Surrogate-model predictions

{"compound": "InP", "system": "interstitial Ag with charge +2, zinc-blende", "method": "ML-predicted r2SCAN", "energy barrier for diffusion (excluding formation) [eV]": 0.67}
{"compound": "SiGe, ordered as zinc blende (the real alloy is random)", "system": "Mn on interstitial sites in the -1 charge state", "method": "estimated r2SCAN", "migration barrier [eV]": 0.73}
{"compound": "LiTaO3", "system": "+1 state of interstitially diffusing Nb, rhombohedral", "method": "surrogate r2SCAN", "migration enthalpy [eV]": 2.06}
{"compound": "GeO2", "space_group": "P3121", "system": "Mn atom at an interstitial site in the +1 charge state, α-quartz", "method": "surrogate r2SCAN", "migration barrier [eV]": 0.3}
{"compound": "zinc-blende GaAs", "system": "Fe(i) with charge +3", "method": "ML-predicted r2SCAN", "migration barrier [eV]": 0.86}
{"compound": "Si", "space_group": "Fd-3m", "system": "Co_Si with a neighbouring V_Si in the +1 charge state, diamond-cubic", "method": "ML-HSE06", "migration barrier [eV]": 1.44}
{"compound": "ZnTe", "space_group": "F-43m", "system": "interstitial Mn diffusion, zinc-blende, charge +3", "method": "estimated r2SCAN", "migration barrier [eV]": 0.94}
{"compound": "BeO", "space_group": "P63mc", "system": "+1 state of the Ga interstitial, wurtzite", "method": "ML-predicted r2SCAN", "activation energy for migration [eV]": 0.82}